Machine-learning estimates, not calculations

Task: estimate the ML-predicted HSE06 result for the Cu_i-Ni_i pair in m-HfO2.
Answer: binding energy evaluated at the host's own trapped hole's level -1.6 eV